* amorphous Ti69Mg18La9Se4 oxide: ML-HSE06 (remark: a learned potential made the glass) predicted energy gap including band tails 4.04 eV
* amorphous Ge53Sb21Se26: ML-r²SCAN+D3 (remark: a learned potential made the glass) predicted band gap (tail states excluded) 1.14 eV
* amorphous S52Si48 oxynitride with 7% N: ML-r2SCAN (remark: a learned potential made the glass) predicted energy gap including band tails 4.01 eV
* a-Si–Al–O–N (24.6 at.% Si, 15.1 at.% Al, 37.4 at.% O and 22.9 at.% N): ML-r2SCAN (remark: a learned potential made the glass) predicted energy gap including band tails 3.57 eV
* amorphous Ta63Si24Y13 oxynitride with 29% N: ML-r2SCAN (remark: a learned potential made the glass) predicted energy gap including band tails 2.69 eV
* amorphous Al57Sc22Si21 oxide: ML-r2SCAN (remark: a learned potential made the glass) predicted energy gap including band tails 4.28 eV
* a-Si22.2Sr16.7O61.1: ML-HSE06 (remark: a learned potential made the glass) predicted energy gap including band tails 5.35 eV
* a-Si–Mg–O–N (33.3 at.% Si, 3.3 at.% Mg, 50.8 at.% O and 12.7 at.% N): ML-r2SCAN (remark: a learned potential made the glass) predicted energy gap including band tails 3.88 eV
* a-GeAsSbSe (atomic ratio Ge:As:Sb:Se = 4:48:8:40): ML-HSE06 (remark: a learned potential made the glass) predicted band gap (tail states excluded) 1.91 eV
* a-Si–Ti–O–N (23.3 at.% Si, 13.7 at.% Ti, 41.6 at.% O and 21.5 at.% N): ML-HSE06 (remark: a learned potential made the glass) predicted energy gap including band tails 2.97 eV
* a-Si–La–Sr–O–N (28.4 at.% Si, 8.6 at.% La, 1.9 at.% Sr, 40.3 at.% O and 20.8 at.% N): ML-HSE06 (remark: a learned potential made the glass) predicted energy gap including band tails 4.41 eV
* a-GaSeS (atomic ratio Ga:Se:S = 15:49:36): ML-HSE06 (remark: a learned potential made the glass) predicted band gap (tail states excluded) 1.96 eV
* a-Si31.9Sc1.7O66.4: ML-r2SCAN (remark: a learned potential made the glass) predicted energy gap including band tails 5.10 eV
* amorphous As oxynitride with 39% N: ML-r2SCAN (remark: a learned potential made the glass) predicted energy gap including band tails 2.31 eV
* amorphous Si68Sc28Ti4 oxide: ML-HSE06 (remark: a learned potential made the glass) predicted energy gap including band tails 5.16 eV
* melt-quenched amorphous gallium-aluminum-antimony-tellurium (14 at.% Ga, 9 at.% Al, 12 at.% Sb and 65 at.% Te): ML-r²SCAN+D3 (remark: a learned potential made the glass) predicted band gap (tail states excluded) 1.09 eV
* a-GeAsTe (atomic ratio Ge:As:Te = 15:21:64): ML-r²SCAN+D3 (remark: a learned potential made the glass) predicted band gap (tail states excluded) 0.99 eV
* a-Si15.4Ti14.7Mg4.9O65: ML-HSE06 (remark: a learned potential made the glass) predicted energy gap including band tails 4.33 eV
* amorphous Ge49Sc32Sr19 oxynitride with 21% N: ML-HSE06 (remark: a learned potential made the glass) predicted energy gap including band tails 3.98 eV
* amorphous Ge41Si10Ga49: ML-r²SCAN+D3 (remark: a learned potential made the glass) predicted band gap (tail states excluded) 1.56 eV
* Si$_{0.67}$Al$_{0.18}$Y$_{0.15}$O$_{1.84}$ glass: ML-HSE06 (remark: a learned potential made the glass) predicted energy gap including band tails 5.88 eV
* a-GaAsSe (atomic ratio Ga:As:Se = 15:27:58): ML-r²SCAN+D3 (remark: a learned potential made the glass) predicted band gap (tail states excluded) 1.62 eV
* a-GeSiSbTeS (atomic ratio Ge:Si:Sb:Te:S = 42:14:8:27:9): ML-r²SCAN+D3 (remark: a learned potential made the glass) predicted band gap (tail states excluded) 1.14 eV
* a-Si–Mg–Sc–O–N (21.4 at.% Si, 10.5 at.% Mg, 10.1 at.% Sc, 37.8 at.% O and 20.3 at.% N): ML-r2SCAN (remark: a learned potential made the glass) predicted energy gap including band tails 3.15 eV
* a-Al23.4Ta10.6Si1.4O64.5: ML-r2SCAN (remark: a learned potential made the glass) predicted energy gap including band tails 3.88 eV
* a-GeSbS (atomic ratio Ge:Sb:S = 26:19:55): ML-r²SCAN+D3 (remark: a learned potential made the glass) predicted band gap (tail states excluded) 1.76 eV
* a-AsTe (atomic ratio As:Te = 12:88): ML-r²SCAN+D3 (remark: a learned potential made the glass) predicted band gap (tail states excluded) 0.85 eV
* a-Ti20.2Si8.2Al5.8O65.7: ML-r2SCAN (remark: a learned potential made the glass) predicted energy gap including band tails 2.92 eV
* a-SiAsSe (atomic ratio Si:As:Se = 47:18:35): ML-r²SCAN+D3 (remark: a learned potential made the glass) predicted band gap (tail states excluded) 1.79 eV
* a-SiTeSe (atomic ratio Si:Te:Se = 21:9:70): ML-HSE06 (remark: a learned potential made the glass) predicted band gap (tail states excluded) 2.33 eV
* a-GaGeSiTeSe (atomic ratio Ga:Ge:Si:Te:Se = 12:20:7:48:13): ML-HSE06 (remark: a learned potential made the glass) predicted band gap (tail states excluded) 1.55 eV
* a-Si–Ta–Ti–O–N (19.3 at.% Si, 10.7 at.% Ta, 4.5 at.% Ti, 48.5 at.% O and 17.1 at.% N): ML-r2SCAN (remark: a learned potential made the glass) predicted energy gap including band tails 2.27 eV